compound  symmetry  system  theory  specific surface energy [J m⁻²]
LiReO2F4  P-421m  (112) surface  ML-r²SCAN+rVV10  0.25
TbNiGeH2  P63/mmc  (10-10) surface  ML-r2SCAN  1.43
ZrSn<sub>3</sub>O<sub>8</sub> (0 1 0)  Cmmm  -  ML-r2SCAN  1.28
Ag<sub>2</sub>MgTe<sub>2</sub> (10-14)  P-3m1  -  ML-r²SCAN+rVV10  0.42